A fitted model's guesses for known or invented materials (not first-principles results):

Sc2In(AsO4)3 (space group Imma), Sc vacancy by ML-r²SCAN with HSE06 band edges (remark: further charges may be stable) -> transition level above valence band (+1/0) 1.30 eV
Cu2SiO4 (space group I-42d), Si on Cu's site by ML-hybrid DFT (HSE06) (remark: further charges may be stable) -> transition level above valence band (+1/0) 2.82 eV
ordered CdSe0.5S0.5 (space group P-4m2, No. 115), substitutional In on the Cd site (In_Cd) by ML-r²SCAN+rVV10 with HSE06 band edges (remark: further charges may be stable) -> transition level above valence band (+1/0) 1.73 eV
hexagonal perovskite Ba5Ta4O15, substitutional N on the O site (N_O) by ML-r²SCAN with HSE06 band edges (remark: further charges may be stable) -> transition level above valence band (+1/0) 1.24 eV
KAuF6 (space group R-3m), Sr on K's site by ML-r²SCAN with HSE06 band edges (remark: further charges may be stable) -> transition level above valence band (+1/0) 2.79 eV
Pb2Ti3S8 (space group C2/m, No. 12), substitutional Nb on the Ti site (Nb_Ti) by ML-hybrid DFT (HSE06) (remark: further charges may be stable) -> transition level above valence band (+1/0) 0.87 eV
Tm6UO12 (space group R-3, No. 148), interstitial H (H_i) by ML-DD-RSH-CAM (remark: further charges may be stable; 4f levels left out) -> transition level above valence band (+1/0) 3.05 eV
MgHg2S3 (space group Imm2, No. 44), substitutional Al on the Mg site (Al_Mg) by ML-r²SCAN+rVV10 with HSE06 band edges (remark: further charges may be stable) -> transition level above valence band (+1/0) 1.53 eV